titanium hafnium lanthanum oxide glass (Hf/(Ti+Hf+La) = 0.37, La/(Ti+Hf+La) = 0.2) | ML-r2SCAN with HSE06's shift (remark: a learned potential made the glass; this method failed a lab check) | estimated Tauc gap: 4.36 eV
tetragonal BaAg2O2 (space group I4_1/amd, #141), substitutional Ge impurity at the O site (Ge_O) | ML-hybrid DFT (HSE06) (remark: further charges may be stable) | transition level above valence band (0/-1): 2.13 eV
hexagonal Hf3V2N5 (space group P6_3/mmc, #194), (10-12) face | ML-DFT (PBEsol) | work function: 3.60 eV
rhombohedral KNdS2 (space group R-3m, #166), substitutional C impurity at the S site (C_S) | ML-hybrid DFT (HSE06) (remark: further charges may be stable; 4f levels left out) | transition level above valence band (+1/0): 1.56 eV
hexagonal Sc4Fe3B8C6 (space group P6_3/mmc, #194) | ML-DFT (r2SCAN) | bulk modulus: 225 GPa
tetragonal ZrMnPdSi2 (space group I-4m2, #119) | ML-DFT (r2SCAN) | plasma frequency: 2.68 eV
tetragonal YMnB (space group P4/nmm, #129), (102) face | ML-r2SCAN+rVV10 | surface energy: 1.70 J/m2
monoclinic SnAgIn5 (space group P2_1/m, #11) | ML-DFT (r2SCAN) | formation energy: 0.03 eV/atom
LaAlO3/CaHfO3 heterojunction on NaSbO3(001) | an ML model of a dielectric-dependent hybrid + SOC (remark: this method failed a lab check) | hole barrier from the first layer into the second: 0.29 eV
hexagonal HoBeGe (space group P6_3/mmc, #194) | ML-DFT (PBEsol) | resistivity at 300 K: 18.6 μΩ cm
Mg3V10Ni3O16 (space group P21/c) | ML-r2SCAN+U | estimated band gap: 1.21 eV
rhombohedral Ba2AgClO6 (space group R-3, #148) | ML-DFT (r2SCAN) | formation energy: -1.44 eV/atom
monoclinic HoMo2SbO9 (space group C2/c, #15), (010) face | ML-DFT (r2SCAN) | adsorption energy of O by r2SCAN: 2.61 eV
tetragonal ReFePt2 (space group I4/mmm, #139) | ML-DFT (r2SCAN) | shear modulus: 126 GPa
NaSr2Fe8Al6Ge2 (space group P4/mmm) | ML-DFT (r2SCAN) | estimated band gap: 0.00 eV
MgBr2(0001) [P-3m1] on top of SrZn2As2(0001) [P-3m1] | ML-r2SCAN+rVV10 with HSE06 band edges | valence offset (film less substrate): -3.72 eV
LaAl0.25Lu0.75O3/KTa0.5Nb0.5O3 heterojunction on LaGa0.5Sc0.5O3(001) | an ML model of a dielectric-dependent hybrid + SOC (remark: this method failed a lab check) | electron barrier from the first layer into the second: -3.53 eV
ZrTe2/ML α-In2Se3 (octahedral In down) | ML-r2SCAN+rVV10 | unrelaxed work of separation: 0.28 J/m²
monoclinic CuNiF4 (space group P2, #3) | ML-hybrid DFT (HSE06) | estimated band gap: 4.24 eV
a-HfO2 with a Ba3Lu metal gate | ML-DFT (r2SCAN) (remark: a learned potential made the glass; this method failed a lab check) | effective work function: 3.25 eV
HfGeO4(001) [I4_1/a] on La2Zr2O7(110) [Fd-3m] | ML-r2SCAN+rVV10 (remark: this method failed a lab check) | work of separation: 1.03 J/m²
tetragonal germanium(IV) selenide (space group I-42d, #122), substitutional Sb impurity at the Ge site (Sb_Ge) | ML-hybrid DFT (HSE06) (remark: further charges may be stable) | transition level above valence band (+1/0): 1.14 eV
SnCPH3O3 in bilayer form | ML-r2SCAN+rVV10 (remark: this method failed a lab check) | work of separation: 0.205 J/m²
orthorhombic Na2MgF4 (space group Pbam, #55), (010) face | ML-DFT (r2SCAN) | ionization potential: 7.85 eV
tetragonal Bi2TeO6 (space group P4_2/mnm, #136) | ML-DFT (r2SCAN) (remark: without LO-TO splitting) | highest zone-center phonon: 706 cm-1
SiLaON glass (22.8 at.% Si, 21.9 at.% La, 9.4 at.% O and 46 at.% N) | ML-r2SCAN+rVV10 (remark: a learned potential made the glass) | density: 5.07 g/cm³
monoclinic CaScAlSiO6 (space group P2_1/c, #14), at 300 kelvin | ML-DFT (r2SCAN) | isotopically pure lattice thermal conductivity: 4.9 W/(m K)
β-Al0.75In0.25GaO3/β-Al0.5In0.25Ga1.25O3 heterojunction on β-AlGaO3(001) | an ML model of a dielectric-dependent hybrid + SOC (remark: this method failed a lab check) | electron barrier from the first layer into the second: -0.26 eV
triclinic Mn3Al5Te3Mo2O24 (space group P-1, #2) | ML-hybrid DFT (HSE06) | estimated band gap: 2.83 eV
triclinic CdInF5 (space group P-1, #2) | ML-PBE0 | electronic permittivity: 2.18
triclinic MnAu3(IO3)6 (space group P-1, #2) | ML-DFT (r2SCAN) | hole mass: 10.0 m_e
Ge–As–Se glass (35 at.% Ge, 26 at.% As and 39 at.% Se) | ML-r2SCAN+rVV10 (remark: a learned potential made the glass) | Young's modulus: 29.0 GPa